Estimated by a model fitted to DFT

monoclinic hafnium dioxide, Sc_Hf-Cr_i associate; ML-HSE (remark: shallow levels aren't counted); transition level ε(2-/-) measured from the VBM: 5.14 eV